Estimates from a network trained on simulations for known or invented materials:

Calculations on RhIrGa4 in I4_1/amd with ML-DFT-r2SCAN yield a ρλ product along the best axis of 8.9 ×10⁻¹⁶ Ω m².

With ML-r²SCAN+U, we obtain for Ni3Al3SnSbO12 in R3 a lowest energy among non-FM spin configurations, referenced to FM of -4 meV per magnetic atom.

Calculations on CuSi3Ni5Ir2Pd7 in Pmm2 with ML-DFT-r2SCAN yield a DOS(EF) of 0.67 per eV per atom.

With ML-DFT-r2SCAN, we obtain for Nb4GaGeN2 in P-6m2 an absorptive part of the interband relative permittivity at 1 eV of 41.5.

Calculations on La3Co2Sn3 in C2/m with ML-DFT-r2SCAN yield a transverse acoustic velocity of 2.08 km/s.

With ML-DFT-HSE06, we obtain for C8Cl9CuF8N4Sb in P4/nmm a predicted band gap with SOC of 3.03 eV.

Calculations on Y3MgCe5 in Pmm2 with ML-r²SCAN+rVV10 yield an average phonon wavenumber of 97 1/cm.

With ML-DFT-r2SCAN, we obtain for Li2Zn(TiO3)2 in R-3 an energy offset of the second conduction band from the first of 0.07 eV.

Calculations on Ba5Au2O8 in I4/mmm with ML-DFT-r2SCAN yield a ∂Eg/∂p of -1 meV/GPa.

Calculations on the point defect O(i) in Nd6WO12 in R-3 with ML-DFT-HSE06 (remark: further charges may be stable; 4f levels left out) yield a donor level (+1/0) below Ec of 3.51 eV.

With ML-DFT-r2SCAN, we obtain for LuSi2C2 in P2_1 a ν of 0.231.

With ML-DFT-r2SCAN, we obtain for Pt3Te8 in P-3m1 an absorptive part of the interband relative permittivity at 0.75 eV of 62.

Calculations on LiTb2Ni2 in P4/mbm with ML-DFT-r2SCAN yield a localized surface plasmon resonance quality factor −ε1/ε2 at 633 nm of 0.29.

With ML-DFT-r2SCAN, we obtain for VCo6Zn5 in Cmmm a universal elastic anisotropy (AU) of 1.47.

Calculations on SrAg3Zn in P6_3/mmc with ML-DFT-r2SCAN yield a bulk resistivity times mean free path along the axis where the product is largest of 18.3 ×10⁻¹⁶ Ω m².

With ML-DFT-r2SCAN, we obtain for Ca2MgRh4Ge3 in P-4m2 a reflectance at 633 nm of 57.3 %.

With ML-r²SCAN+rVV10 shifted to the HSE06 gap, we obtain for Sr2TaAs3 in Cmce a refractive index n (λ → ∞) of 3.39.

Calculations on SrCa(SO4)2 in R-3 with ML-DFT-r2SCAN yield a vibrational Helmholtz energy A_vib at 298 K of 59 meV per atom.

Calculations on VNbCu in P4/nmm with ML-DFT-r2SCAN yield a stiffness coefficient c66 of 71.8 GPa.

Calculations on Cs8SiSe6 in Pmn2_1 with ML-r²SCAN+rVV10 yield a ΔHf (incl. SOC) of -1.30 eV atom⁻¹.

With ML-DFT-r2SCAN, we obtain for Sc12Al4CoSi3N2 in R-3m a DOS(EF) of 0.466 per eV per atom.

With ML-DFT-r2SCAN, we obtain for CaSrZn2O2S2 in P3m1 a vibrational Helmholtz energy A_vib at 200 K of 27.1 meV per atom.

Calculations on CrNiPdPt in P-3m1 with ML-DFT-r2SCAN yield an absorptive part of the interband relative permittivity at 5 eV of 6.12.

With ML-DFT-r2SCAN, we obtain for Ca4MgAu3 in I4/mcm a stiffness coefficient c33 of 65 GPa.